According to ML-r2SCAN meta-GGA, the MnPt2Ga2Al2 (01-15) surface (No. 166) has an adsorption energy of H by r2SCAN of -0.25 eV.
According to ML-r2SCAN meta-GGA, the Ba2AgN (010) surface (No. 63) has a surface energy of 0.34 J/m².
According to ML-r2SCAN meta-GGA, the neutral Ni vacancy in Ni2Cu3Be3 (No. 123) (Ni-rich growth conditions) has a formation energy of 1.81 eV.
At the ML-r2SCAN meta-GGA level, the neutral vanadium vacancy in ε-Fe2N-type V2C (V-rich growth conditions) shows a formation energy of 4.48 eV.
At the ML-DD-RSH-CAM level, Cu substituting for Mg in MgCN2 (No. 194) (remark: further charges may be stable) shows a transition level above valence band (0/-1) of 3.29 eV.
According to ML-HSE06 with spin–orbit coupling, the GaAsSb (Sb content 43.75%)/InP interface (substrate: InSb(001)) (remark: this method failed a lab check) has a hole barrier from the first layer into the second of 0.58 eV.
According to ML-r2SCAN with HSE06's shift, a-As5S16Sn79 (remark: a learned potential made the glass; this method failed a lab check) has a predicted Tauc gap of 0.27 eV.
According to ML-HSE06 hybrid DFT, BaF2 (I222) has an electronic permittivity of 2.23.